Machine-learning estimates, not calculations

ML-r2SCAN+rVV10 predicts that I4/mmm Gd$_{2}$BiO$_{2}$ (101) covered by P6$_{3}$/mcm Zr$_{5}$Ge$_{3}$ (0001) has a work of separation of 2.3 J/m².

ML-r2SCAN+rVV10 predicts that Pnma IrGe(101) on Pnma MgB4(100) (remark: this method failed a lab check: work of separation) has a work of separation of 2.2 J/m².

ML-r2SCAN+rVV10 gives P2/c ScTaO$_{4}$ (010) covered by Fm$\bar{3}$m RbI (110) a work of separation of 0.5 J/m².

ML-r2SCAN+rVV10 predicts that Cmcm Ca$_{3}$VN$_{3}$ (010) covered by Pnnm Pd$_{2}$B (101) (remark: this method failed a lab check: work of separation) has a work of separation of 1.8 J/m².

ML-r2SCAN+rVV10 gives R$\bar{3}$m Sr$_{2}$NI (11$\bar{2}$0) covered by Cmcm CaAg (010) (remark: this method failed a lab check: work of separation) a work of separation of 0.7 J/m².

ML-r2SCAN+rVV10 gives the Pb (111)–MgAl$_{2}$O$_{4}$ (001) interface (remark: this method failed a lab check: a work of adhesion's change between two substrates) a work of separation of 0.4 J/m².

ML-r2SCAN+rVV10 gives Pm$\bar{3}$m Ni$_{3}$Si (110) covered by P6$_{3}$/mmc RhTe (10$\bar{1}$0) a work of separation of 2.4 J/m².

ML-r2SCAN+rVV10 gives P4/mmm K$_{2}$PdCl$_{4}$ (001) covered by Pnnm Pd$_{2}$B (010) (remark: this method failed a lab check: work of separation) a work of separation of 0.7 J/m².

ML-r2SCAN+rVV10 predicts that F$\bar{4}$3m GaP (100) covered by P$\bar{3}$m1 Cs$_{2}$PtC$_{2}$ (10$\bar{1}$0) has a work of separation of 0.5 J/m².

ML-r2SCAN+rVV10 predicts that Im$\bar{3}$m Mo (111) covered by Fd$\bar{3}$m HfMo$_{2}$ (111) has a work of separation of 5.4 J/m².

ML-r2SCAN+rVV10 gives R$\bar{3}$c Ba$_{3}$W$_{2}$O$_{9}$ (11$\bar{2}$0) covered by Pmmn Ag$_{3}$Sn (001) (remark: this method failed a lab check: work of separation) a work of separation of 0.6 J/m².

ML-r2SCAN+rVV10 predicts that I4/mmm Ba$_{2}$ZrS$_{4}$ (110) covered by P6$_{3}$/mmc Zr$_{3}$Al$_{3}$C$_{5}$ (0001) (remark: this method failed a lab check: work of separation) has a work of separation of 1.4 J/m².

ML-r2SCAN+rVV10 predicts that Cmcm Pd$_{3}$S (111) covered by I4/mmm WSi$_{2}$ (110) has a work of separation of 3.4 J/m².

ML-r2SCAN+rVV10 gives Im$\bar{3}$ IrAs$_{3}$ (110) covered by Fd$\bar{3}$m ScNi$_{2}$ (110) (remark: this method failed a lab check: work of separation) a work of separation of 3.5 J/m².

ML-r2SCAN+rVV10 predicts that P4/mbm Ta$_{3}$B$_{2}$ (111) covered by Pm$\bar{3}$m NiAl (110) has a work of separation of 3.8 J/m².

ML-r2SCAN+rVV10 gives P-6m2 NbN(10-11) on Pnma TlF3(010) (remark: this method failed a lab check: work of separation) a work of separation of 6.4 J/m².

ML-r2SCAN+rVV10 gives Fm$\bar{3}$m K$_{2}$Pt (110) covered by Fm$\bar{3}$m CaF$_{2}$ (110) a work of separation of 0.8 J/m².

ML-r2SCAN+rVV10 gives Fm$\bar{3}$m YP (100) covered by P6/mmm CoSn (10$\bar{1}$0) a work of separation of 1.9 J/m².

ML-r2SCAN+rVV10 predicts that the TiAl (101)–Si$_{2}$N$_{2}$O (010) interface (remark: this method failed its lab check) has a work of separation of 2.6 J/m².

ML-r2SCAN+rVV10 gives Pnma LaFeO$_{3}$ (100) covered by Fm$\bar{3}$m RbBr (110) a work of separation of 0.4 J/m².

ML-r2SCAN+rVV10 predicts that Pd(001) on Sr-ended SrZrO3(010) (orthorhombic perovskite structure) (remark: this method failed a lab check: a work of adhesion's change between two substrates) has a work of separation of 1.3 J/m².

ML-r2SCAN+rVV10 predicts that I4/mcm Mo$_{5}$Si$_{3}$ (101) covered by P6$_{3}$/mmc Dy (0001) has a work of separation of 3.5 J/m².

ML-r2SCAN+rVV10 predicts that I4/mcm Fe2B(101) on Cmcm YSi(010) has a work of separation of 2.7 J/m².

ML-r2SCAN+rVV10 predicts that Pm$\bar{3}$m HfRu (100) covered by Fm$\bar{3}$m Cu (111) has a work of separation of 3.8 J/m².